Surrogate-model predictions

ML-r2SCAN+rVV10 predicts that the tetragonal Si₃Ge(112) [diamond structure (110)]/monoclinic Bi₂In₄S₉(001) interface has a work of separation of 1.71 J m-2.

ML-r2SCAN+rVV10 gives Fm-3m Cu(110) on P-6m2 NbN(10-11) a work of separation of 3.13 J m-2.

ML-r2SCAN+rVV10 predicts that the orthorhombic GeF₂(101)/tetragonal BaTe₃(100) interface has a work of separation of 0.22 J m-2.

ML-r2SCAN+rVV10 gives the cubic Pt(100)/cubic Cs₂TeBr₆(111) interface (remark: this method failed a lab check: work of separation) a work of separation of 0.71 J m-2.

ML-r2SCAN+rVV10 predicts that the orthorhombic Ni₂Ge(001)/rhombohedral LaCuO₂(112̄0) interface (remark: this method failed a lab check: work of separation) has a work of separation of 1.27 J m-2.

ML-r2SCAN+rVV10 gives the tetragonal Pd₄Se(110)/tetragonal W₂B(001) interface a work of separation of 5.08 J m-2.

ML-r2SCAN+rVV10 gives the cubic Au(100)/trigonal Nd₂O₂Se(0001) interface (remark: this method failed a lab check: work of separation) a work of separation of 1 J m-2.

ML-r2SCAN+rVV10 gives the hexagonal Ta₂GaC(0001)/orthorhombic Mo₂C(010) interface a work of separation of 5.28 J m-2.

ML-r2SCAN+rVV10 predicts that Pm-3m CsAu(110) on Cmc21 Ag2GeS3(010) has a work of separation of 0.68 J m-2.

ML-r2SCAN+rVV10 predicts that the hexagonal TaS₂(0001)/cubic BN(110) interface (remark: this method failed a lab check: work of separation) has a work of separation of 0.34 J m-2.

ML-r2SCAN+rVV10 predicts that the hexagonal V₂AlC(0001)/cubic Cu(110) interface has a work of separation of 4.15 J m-2.

ML-r2SCAN+rVV10 gives the tetragonal CoGa₃(111)/hexagonal Ti₂AlN(0001) interface a work of separation of 4.03 J m-2.

ML-r2SCAN+rVV10 predicts that the cubic Ca₃SnO(110)/cubic PbTe(110) interface has a work of separation of 1.2 J m-2.

ML-r2SCAN+rVV10 gives the cubic TiC(100)/tetragonal BaTiO₃(100) interface (remark: this method failed a lab check: work of separation) a work of separation of 1.42 J m-2.

ML-r2SCAN+rVV10 gives the orthorhombic YGe(001)/tetragonal TaO₂(110) interface a work of separation of 1.65 J m-2.

ML-r2SCAN+rVV10 predicts that the tetragonal ZrAl₃(001)/orthorhombic V₃B₄(110) interface has a work of separation of 3.33 J m-2.

ML-r2SCAN+rVV10 predicts that the cubic PtSn₂(110)/trigonal Ti₃O(101̄0) interface has a work of separation of 2.69 J m-2.

ML-r2SCAN+rVV10 gives Pnma Ni3B(010) on Pnma LaBO3(100) (remark: this method failed a lab check: work of separation) a work of separation of 1.73 J m-2.

ML-r2SCAN+rVV10 predicts that the tetragonal Ta₂Ni(110)/hexagonal YCo₅(112̄1) interface has a work of separation of 4.71 J m-2.

ML-r2SCAN+rVV10 gives the tetragonal VNi₃(112)/rhombohedral InF₃(0001) interface (remark: this method failed a lab check: work of separation) a work of separation of 1.36 J m-2.

ML-r2SCAN+rVV10 predicts that the hexagonal TaSi₂(101̄0)/tetragonal V₅Si₃(100) interface has a work of separation of 4.41 J m-2.

ML-r2SCAN+rVV10 predicts that the hexagonal YCu₅(0001)/cubic TiPtSn(110) interface (remark: this method failed a lab check: work of separation) has a work of separation of 3.12 J m-2.

ML-r2SCAN+rVV10 predicts that the tetragonal Mo₂N(001)/cubic CoSi(100) interface has a work of separation of 3.88 J m-2.

ML-r2SCAN+rVV10 predicts that the cubic GaN(110)/orthorhombic ThSe₂(100) interface has a work of separation of 0.47 J m-2.

ML-r2SCAN+rVV10 predicts that the cubic Rb₂Se(111)/tetragonal MnF₂(101) interface has a work of separation of 0.67 J m-2.

ML-r2SCAN+rVV10 gives Ru(0001) bonded to MoC(101̄1) (remark: this method has passed no lab check, and failed one on pairs that react) a work of separation of 4.66 J m-2.

ML-r2SCAN+rVV10 gives Pb(001) bonded to BaO(001) (remark: this method failed a lab check: a work of adhesion's change between two substrates) a work of separation of 0.55 J m-2.

ML-r2SCAN+rVV10 predicts that Zr(0001) bonded to C-terminated Ti₃AlC(001) (remark: this method has passed no lab check, and failed one on pairs that react) has a work of separation of 3.75 J m-2.

ML-r2SCAN+rVV10 predicts that Fm-3m Pb(111) on Pnma GaO2H(100) (remark: this method failed a lab check: work of separation) has a work of separation of 0.4 J m-2.

ML-r2SCAN+rVV10 predicts that the orthorhombic Mo₂C(010)/cubic Ag(100) interface has a work of separation of 2.65 J m-2.

ML-r2SCAN+rVV10 gives Pm-3m MgPd(100) on P42/mmc PtS(101) (remark: this method failed a lab check: work of separation) a work of separation of 2.26 J m-2.

ML-r2SCAN+rVV10 gives the orthorhombic PtSi(100)/hexagonal PbI₂(0001) [4H polytype] interface (remark: this method failed a lab check: work of separation) a work of separation of 0.3 J m-2.